Machine-learning estimates, not calculations

ML-r2SCAN+rVV10 gives Pt(111) (Fm-3m) grown on ThCu<sub>2</sub>P<sub>2</sub>(0001) (P-3m1) (remark: this method failed a lab check: work of separation) a work of separation per unit area of 2.41 J/m2.
ML-r2SCAN+rVV10 gives TbHg(110) (Pm-3m) grown on TiCoSb(110) (F-43m) (remark: this method failed a lab check: work of separation) a work of separation per unit area of 2.44 J/m2.
ML-r2SCAN+rVV10 predicts that Li(110) on Y2SiO5(001) (X2 oxyorthosilicate structure) (remark: this method failed a lab check: a work of adhesion's change between two substrates) has an interface separation energy of 1.33 J/m2.
ML-r2SCAN+rVV10 gives Nb<sub>3</sub>Sn(110) (Pm-3n) grown on TiNiSn(110) (F-43m) (remark: this method failed a lab check: work of separation) a work of separation per unit area of 3.78 J/m2.